Pnma BaH2(001) on F-43m ZnS(110) was studied in ML-r2SCAN+rVV10 with HSE06 band edges, where its valence offset (film less substrate) equals -0.53 eV.

the junction between LaSc0.5In0.5O3 and NaSbO3, (001) orientation, at the in-plane lattice constant of SrTiO3 was studied in an ML model of a dielectric-dependent hybrid+SOC (remark: this method failed a lab check), where its hole barrier from the first layer into the second equals 0.83 eV.

Within ML-r²SCAN, crystalline Si3Ta on amorphous HfSiO4 with 7 O/nm² between them (remark: a learned potential made the glass) is found to have a unrelaxed work of separation of 1.50 J/m².

H16C14SN3O3 (P-1, triclinic) was studied in ML-r2SCAN+rVV10, where its formation energy equals -0.17 eV/atom.

Zn3Ge (Pm-3m, cubic) was studied in ML-r2SCAN, quasi-harmonic to first order, where its mean linear thermal expansion at 300 K by r2SCAN equals 27.5 10⁻⁶/K.

Interstitial K in KOsF6 (R-3) was studied in ML-r2SCAN with HSE06 band edges (remark: further charges may be stable), where its transition level above valence band (+1/0) equals 3.00 eV.

Within ML-r²SCAN, Ag4ZnGa4 (I4/mmm) is found to have a bulk modulus of 84 GPa.

Within ML-r2SCAN+rVV10 with HSE06 band edges, tetragonal Ta2B(001) on top of rhombohedral KLaS2(0001) (remark: this method failed a lab check) is found to have an electron barrier of 3.09 eV.

Within ML-r²SCAN, the (015) face of La2TcC2 (Pnma, orthorhombic) is found to have an adsorption energy of NH3 by r2SCAN of -1.03 eV.

magnesium molybdate (P2_1/c, monoclinic) (at 300 K) was studied in ML-r²SCAN, where its isotopically pure lattice thermal conductivity equals 2.53 W/(m K).

The (111) face of Ba(AlF4)F (Pmn2_1, orthorhombic) was studied in ML-r²SCAN, where its surface energy equals 0.57 J/m2.

Within ML-HSE06, glassy silicon scandium tantalum oxynitride (Sc/(Si+Sc+Ta) = 0.11, Ta/(Si+Sc+Ta) = 0.09, N/(N+O) = 0.2) (remark: a learned potential made the glass) is found to have a predicted gap with tail states of 4.16 eV.

Within ML-HSE06, Bi2I4O13 (P2_12_12_1, orthorhombic) is found to have an electronic permittivity of 4.22.

Within ML-r2SCAN+rVV10 with HSE06 band edges, Fm-3m ZrO2(110) on I-4 Cu2ZnSnS4(001) is found to have a valence offset (film less substrate) of -2.57 eV.

glassy Mg0.59Ba0.31Si0.1O1.1 was studied in ML-r2SCAN+rVV10 (remark: a learned potential made the glass), where its density equals 4.07 g/cm³.

Within ML-r2SCAN+rVV10, HfMnPo4 (C2/m) is found to have a plasma frequency of 2.74 eV.

ZrPtCu (I4mm) was studied in ML-r²SCAN, where its shear modulus equals 59 GPa.

Within ML-r²SCAN, the (001) surface of CaFe2O4 (Pnma) is found to have an ionization energy of 4.73 eV.

Rh6LaAl2 (C2/c, monoclinic) was studied in ML-r²SCAN, where its plasma frequency equals 2.71 eV.

Pt3SnO8 (Pm, monoclinic) (temperature: 300) was studied in ML-r²SCAN, where its mean lattice thermal conductivity with one isotope of each element at 300 K by the Boltzmann equation in r2SCAN equals 55 W/(m K).

Within ML-r²SCAN, the (010) face of Rh5In2 (Cccm, orthorhombic) is found to have a surface energy of 1.52 J/m2.

Within ML-r2SCAN+U, CoGeAsO6 (P-3, trigonal) is found to have a predicted band gap of 2.09 eV.

Sr3TeS2 (R3m) was studied in ML-r2SCAN+rVV10, where its hole mass equals 0.81 m_e.

Within ML-r2SCAN+rVV10, the (111) face of BaCu2Sb4 (Fddd, orthorhombic) is found to have a surface energy of 0.56 J/m2.

Er2CoAl4Ge2 (I4/mmm, tetragonal) was studied in ML-r²SCAN (remark: 4f levels left out), where its predicted band gap equals 0.00 eV.

Within ML-r2SCAN+rVV10, ordered Al0.8Ga1.2O3 (Cc, monoclinic) is found to have a hole mass of 6.9 m_e.

The (110) face of LiYPtSn (F-43m, cubic) was studied in ML-r²SCAN, where its ionization energy equals 3.19 eV.

the Ge(001)/Zr3Co interface was studied in ML-r2SCAN with HSE06 band edges (remark: this method failed a lab check), where its electron barrier equals 0.41 eV.

The Ta–Ni antisite pair in Ta2Ni12P7 (P-6, hexagonal) (charge: 0) was studied in ML-r²SCAN, where its energy to exchange two nearby atoms equals 1.57 eV.

Within an ML model of the study of a defect (r2SCAN, against HSE06's band edges), Li_Si in Si3O3N2 (Cmc2_1, orthorhombic) (remark: further charges may be stable) is found to have a defect's formation energy in mid-gap, under the growth that favours it of 4.83 eV.

Within ML-r2SCAN+rVV10 with HSE06 band edges, the Ta3N5(110)/Pb(001) interface is found to have an electron barrier of 0.28 eV.

Within ML-r²SCAN, the (11-1) face of Cd2ZnTe3 (Cc, monoclinic) is found to have a surface energy of 0.29 J/m2.